Approximate values from a learned model for known or invented materials:

When the SrO-terminated SrTiO3(001)/Re(0001) interface is calculated with ML-r2SCAN+rVV10 (remark: this method failed a lab check), the ideal work of separation is 0.92 J m-2.